compound & space group & theory & remark & predicted electronic band gap [eV] \\
\hline
Rb3Ac2AuS4 & P2/m, No. 10 & ML-GW (G₀W₀@HSE06) & - & 2.65 \\
Cs2Al2Sb2O7 & P-3m1, No. 164 & ML-HSE06 & - & 4.77 \\
HgW2Se2S2 & Pm, No. 6 & ML-DD-r2SCANH with spin-orbit coupling & - & 0.96 \\
La2Se2S & Cmc2_1, No. 36 & ML-HSE06 & - & 1.88 \\
MgSnP2O6 & P3, No. 143 & ML-HSE06 & - & 4.29 \\
LuCl3 & R-3c, No. 167 & ML-HSE06 & - & 6.16 \\
C28H38Cl2Cu2N2P2PdS2 & P-1, No. 2 & ML-HSE06 & - & 3.28 \\
Nb4Se & I4/m, No. 87 & ML-HSE06 & - & 0.00 \\
Zr3Ni7As4 & P-1, No. 2 & ML-HSE06 & - & 0.00 \\
K2Na2CaSc2NbSe8 & C2/c & ML-HSE06 & - & 1.26 \\
TiCu2VTe3S & Ama2, No. 40 & ML-G0W0 with spin-orbit coupling & - & 0.74 \\
Nd6PbGe2S14 & P3 & ML-HSE06 & 4f levels left out & 2.61 \\
RbBaVSe4 & Pnma, No. 62 & ML-HSE06 & - & 1.86 \\
LiP5 & Pna2_1, No. 33 & ML-HSE06+D3 & - & 1.83 \\
HoAgSe2 & I4_1md, No. 109 & ML-GW (G₀W₀@r2SCAN) & 4f levels left out & 1.73 \\
C3H10Br3OSn & P2_1, No. 4 & ML-HSE06 & - & 3.18 \\